According to ML-r²SCAN+rVV10, a-Ge0.61W0.33Ga0.06O2.3 (remark: a learned potential made the glass) has a formation energy of -1.89 eV per atom.

According to ML-r²SCAN+rVV10 with HSE06 band edges, Fm-3m LiBr(100) on C2/c GdNbO4(110) (remark: 4f levels left out) has a valence-band edge of LiBr above that of GdNbO4 of 0.73 eV.

At the ML-HSE06 hybrid DFT level, KScSi2O6 (C2/c) (remark: without LO-TO splitting) shows a top zone-centre optical mode of 1090 cm-1.

At the ML-r²SCAN+rVV10 level, Rb2AgHg2SeCl5 (C2/c) shows a rigidity modulus of 7.7 GPa.

According to ML-r²SCAN and r²SCAN+rVV10, SrBi4S7 (P-42m) has an ε∞ of 10.4.

At the ML-r²SCANh level, sodium peroxide (P63/mmc) (remark: without LO-TO splitting) shows a top zone-centre optical mode of 828 cm-1.

According to ML-r²SCAN+rVV10, K2LiCa2Br7 (I4/mmm) has a conduction-band effective mass of 0.41 m₀.

At the ML-r²SCAN+rVV10 with HSE06 band edges level, the tetragonal Ca2ZnN2(001)/stannite Cu2CdSnTe4(001) interface shows a valence-band edge of Ca2ZnN2 above that of Cu2CdSnTe4 of 0.15 eV.

At the ML-r2SCAN meta-GGA level, LaY3Ti4AsAu (P-6) shows an enthalpy of formation of -0.45 eV per atom.

At the ML-r²SCAN+rVV10 level, α-MoB-structured WB(110) covered by Pt(111) (remark: this method failed a lab check) shows an interface separation energy of 4.17 J/m2.

At the ML-r2SCAN meta-GGA level, a-HfO2 with a crystalline Pd3CrN4 metal gate (remark: a learned potential made the glass; this method failed a lab check) shows an effective metal work function of 4.46 eV.

At the ML-r²SCAN+U level, Ni4TiGeO8 (Cm) shows an enthalpy of formation of -1.80 eV per atom.

According to ML-r2SCAN meta-GGA, MgSi2B2O8 (P-1) has a static dielectric constant ε0 of 8.2.

At the ML-r2SCAN meta-GGA level, a (20-1)-oriented surface of NaInO (C2/m) shows a work function φ of 3.19 eV.

At the ML-r²SCAN+rVV10 level, N-terminated TaN(0001) (tungsten carbide type) covered by Pt(001) (remark: this method failed a lab check) shows an interface separation energy of 3.11 J/m2.

According to ML-r²SCAN+rVV10, the tetragonal CdGeAs2(110)/cubic Cs2TeCl6(111) interface (remark: this method failed a lab check) has a work of separation per unit area of 0.20 J/m2.

At the ML-r2SCAN meta-GGA level, the Pt3Sn/AlAs(001) interface shows an interfacial energy of -0.12 J/m2.

At the ML-r²SCAN+rVV10 level, a-Si0.79Ba0.11Mg0.1OxNy (N/(N+O) = 0.26) (remark: a learned potential made the glass) shows a formation energy of -2.48 eV per atom.

At the ML-r2SCAN meta-GGA level, Mg10(PO4)6Se (P-3) shows a rigidity modulus of 62 GPa.

According to ML-r2SCAN meta-GGA, Nb83Y17 amorphous alloy (remark: a learned potential made the glass) has a mass per unit volume of 7.41 g cm⁻³.

According to ML-r2SCAN meta-GGA, the IrSi/AlGaN2(0001) interface has an interfacial energy of 1.52 J/m2.

At the ML-r²SCAN with HSE06 band edges level, P on the S site in BiRhS (P213) (remark: further charges may be stable) shows a (0/-1) level relative to the valence band maximum of 0.00 eV.

According to ML-HSE06 hybrid DFT, Sn15CrPt16 (Im-3m) has an estimated bandgap of 0.00 eV.

According to ML-r2SCAN meta-GGA, a (100)-oriented surface of K8Ag8Bi7InF40 (P-1) has a surface energy σ of 0.30 J/m2.

At the ML-DFT (PBEsol) level, a (210)-oriented surface of ScZn12 (Fm-3m) shows a surface energy σ of 1.30 J/m2.

At the ML-r²SCAN with HSE06 band edges level, F on the Se site in Zn4BeSe5 (I-4m2) (remark: further charges may be stable) shows a (0/-1) level relative to the valence band maximum of 1.83 eV.

According to ML-r²SCAN with HSE06 band edges, C on N's site in In5C3N (P63mc) (in the growth that favours it most) (remark: further charges may be stable) has a defect formation enthalpy with the Fermi energy at midgap of 1.35 eV.

At the ML-r2SCAN meta-GGA level, Ca2RaH6 (Cmce) shows a conduction-band effective mass of 0.57 m₀.

At the ML-r²SCAN+rVV10 level, amorphous Sb62Se38 (remark: a learned potential made the glass) shows a Young's modulus E of 25.6 GPa.

At the ML-r2SCAN meta-GGA level, a (0001)-oriented surface of LaYC (P3m1) shows a surface energy σ of 0.59 J/m2.

At the ML-r²SCAN+rVV10 level, LaYGeCl2 (P3m1) (remark: without LO-TO splitting) shows a top zone-centre optical mode of 226 cm-1.

According to ML-r²SCAN on a learned potential's paths, O vacancy diffusion in BaCaTi2O6 (I4mm) (ion charge: -2, path: the easiest) has a migration barrier of 0.43 eV.